Estimated by a model fitted to DFT

4H-SiC, fluorine substituting for carbon paired with fluorine replacing a carbon atom
functional: ML-predicted HSE06
binding energy evaluated at the valence band's top: -2.11 eV

α-Al2O3 (space group R-3c), nearest-neighbor pair of Fe replacing an Al atom and a C atom occupying an Al site
functional: estimated HSE06
remark: shallow levels aren't counted
E(-1/-2) − E_VBM: 5.14 eV

monoclinic HfO2, Na substituting for Hf as a nearest neighbour of an extra Mn atom between lattice sites
functional: ML-HSE06
binding energy when E_F lies at the conduction band's bottom: -0.29 eV